Machine-learning estimates, not calculations

When a film of orthorhombic Hf3AlN(001) on tetragonal SrCu2O2(100) is calculated with ML-r²SCAN+rVV10 (remark: this method failed a lab check: work of separation), the work of separation per unit area is 2.31 J/m^2.

We ran ML-r²SCAN+rVV10 on a film of wurtz-stannite Cu2HgSiS4(110) on zircon-type TbAsO4(110) and found that its work of separation per unit area is 0.52 J/m^2.

We ran ML-r²SCAN+rVV10 on Fd-3m HfMo2(100) on Im-3m Ta(110) and found that its work of separation per unit area is 4.53 J/m^2.

We ran ML-r²SCAN+rVV10 on a film of bcc Cs(110) on tetragonal SrHBr(001) (remark: this method failed a lab check: work of separation) and found that its work of separation per unit area is 0.25 J/m^2.

We ran ML-r²SCAN+rVV10 on a film of rutile IrO2(100) on trigonal BiPO4(10-10) (remark: this method failed a lab check: work of separation) and found that its work of separation per unit area is 1.54 J/m^2.

We ran ML-r²SCAN+rVV10 on Pnma SrNbO3(100) on Fddd TiSi2(111) and found that its work of separation per unit area is 2.02 J/m^2.

When P63/mmc Os(10-10) on P41212 TeO2(100) is calculated with ML-r²SCAN+rVV10 (remark: this method failed a lab check: work of separation), the work of separation per unit area is 1.55 J/m^2.

When Fm-3m Cu(111) on P6322 BaAl2O4(10-10) is calculated with ML-r²SCAN+rVV10 (remark: this method failed a lab check: work of separation), the work of separation per unit area is 1.24 J/m^2.

When P4/nmm Ta2Se(001) on Fm-3m VN(100) is calculated with ML-r²SCAN+rVV10, the work of separation per unit area is 0.78 J/m^2.

When CuZn(110) on V2C(111) (ζ-Fe2N structure) is calculated with ML-r²SCAN+rVV10 (remark: this method has passed no lab check, and failed one on pairs that react), the interface separation energy is 3.07 J/m^2.

When a film of face-centered cubic Ni(111) on rhombohedral Y2C(0001) is calculated with ML-r²SCAN+rVV10, the work of separation per unit area is 3.7 J/m^2.

When Cmcm Ca3VN3(001) on P63/mmc BN(0001) is calculated with ML-r²SCAN+rVV10, the work of separation per unit area is 0.39 J/m^2.

We ran ML-r²SCAN+rVV10 on a film of cubic RhSi(100) on cubic OsSi(100) (remark: this method failed a lab check: work of separation) and found that its work of separation per unit area is 4.11 J/m^2.

When a film of NaCl-type ThSe(100) on tetragonal Ba2CaWO6(001) is calculated with ML-r²SCAN+rVV10 (remark: this method failed a lab check: work of separation), the work of separation per unit area is 1.66 J/m^2.

When Ca(001)/W2C(101) (ζ-Fe2N type) is calculated with ML-r²SCAN+rVV10 (remark: this method has passed no lab check, and failed one on pairs that react), the interface separation energy is 2.34 J/m^2.

We ran ML-r²SCAN+rVV10 on Mg(0001)/TiC(110) (rock salt type) (remark: this method has passed no lab check, and failed one on pairs that react) and found that its interface separation energy is 2.9 J/m^2.

When a film of hexagonal VP(10-10) on α-Al(100) is calculated with ML-r²SCAN+rVV10, the work of separation per unit area is 2.14 J/m^2.

We ran ML-r²SCAN+rVV10 on a film of orthorhombic Cu2SnTe3(101) on tetragonal CaMoO4(112) (remark: this method failed a lab check: work of separation) and found that its work of separation per unit area is 0.45 J/m^2.

When a film of tetragonal CuAu(001) on hexagonal CaAgP(10-10) is calculated with ML-r²SCAN+rVV10 (remark: this method failed a lab check: work of separation), the work of separation per unit area is 2.58 J/m^2.

When a film of cubic Ta3Al2C(110) on β-Mn-type Mo3Al2C(110) is calculated with ML-r²SCAN+rVV10, the work of separation per unit area is 5.82 J/m^2.

When a film of cubic MgAg(110) on β-YSF(10-10) is calculated with ML-r²SCAN+rVV10 (remark: this method failed a lab check: work of separation), the work of separation per unit area is 0.54 J/m^2.

When a film of rhombohedral LaCuO3(01-12) on tetragonal Pd4Se(100) is calculated with ML-r²SCAN+rVV10, the work of separation per unit area is 2.52 J/m^2.

We ran ML-r²SCAN+rVV10 on a film of tetragonal FePt(001) on tetragonal CrO2(100) and found that its work of separation per unit area is 2.73 J/m^2.

We ran ML-r²SCAN+rVV10 on a film of rutile RuO2(101) on rutile IrO2(101) and found that its work of separation per unit area is 4.34 J/m^2.

We ran ML-r²SCAN+rVV10 on a film of hexagonal Ti2InN(0001) on orthorhombic BaCO3(001) (remark: this method failed a lab check: work of separation) and found that its work of separation per unit area is 0.4 J/m^2.

We ran ML-r²SCAN+rVV10 on a film of L12 CuAu3(111) on B2 YAg(110) and found that its work of separation per unit area is 2.86 J/m^2.

We ran ML-r²SCAN+rVV10 on a film of perovskite Ti3AlN(110) on hexagonal Cr2AlC(10-10) and found that its work of separation per unit area is 3.48 J/m^2.

When a film of C49 ZrSi2(001) on hexagonal NbB2(10-11) is calculated with ML-r²SCAN+rVV10, the work of separation per unit area is 2.59 J/m^2.

When I-42m Cu2CdSnTe4(001) on F-43m GaSb(110) is calculated with ML-r²SCAN+rVV10, the work of separation per unit area is 0.36 J/m^2.

We ran ML-r²SCAN+rVV10 on P21/c MoO2(10-1) on Pm-3m BaNbO3(111) and found that its work of separation per unit area is 3.08 J/m^2.

When a film of cubic ZrMo2(110) on antifluorite Be2C(111) is calculated with ML-r²SCAN+rVV10 (remark: this method failed a lab check: work of separation), the work of separation per unit area is 2.42 J/m^2.

When a film of cubic TiW(110) [bcc (110)] on monoclinic Ga2Se3(010) is calculated with ML-r²SCAN+rVV10 (remark: this method failed a lab check: work of separation), the work of separation per unit area is 2.4 J/m^2.